SrB2Se4 [Cccm] by ML-r²SCAN+rVV10 → rate of change of the band gap with pressure -55 meV/GPa
In3MgPt2Si2 [P3m1] by ML-DFT-r2SCAN → min. plasma freq. 3.08 eV
P2CoGeO6 [R3] by ML-r²SCAN+U → θD (from mean phonon frequency) 872 K
PtRu2Sb2 [I4/mmm] by ML-DFT-r2SCAN → interband part of Im ε(ω) at a photon energy of 0.75 eV 29.6